Estimates for ideal, clean interfaces

RuAl(110)/Ru-terminated RuSi(111) by ML-estimated r²SCAN+rVV10 (remark: this method has passed no lab check, and failed one on pairs that react) → work of separation 3.77 J/m²
hexagonal Ru(0001) grown on orthorhombic Sr2PdO3(001) by ML-estimated r²SCAN+rVV10 (remark: this method failed a lab check: work of separation) → work of separation 0.92 J/m²